Surrogate-model predictions

* Y2O3 (space group Ia-3), Cl_O + V_O complex with charge +1, bixbyite: ML-predicted HSE06 diffusion barrier 2.62 eV
* theta-Al2O3, Ag on Al's site next to Al on O's site: ML-predicted HSE06 binding energy (positive if they attract) (Fermi level at the valence band's top) 3.79 eV
* 3C-SiC, Mn on the Si site paired with a Si vacancy in the +1 charge state: estimated r2SCAN energy barrier for diffusion (excluding formation) 5.78 eV
* monoclinic HfO2, Lu on Hf's site next to N on O's site: ML-HSE06 pair binding energy (Lu_Hf(-1) + N_O(-1) → Lu_Hf–N_O(-2)) -0.42 eV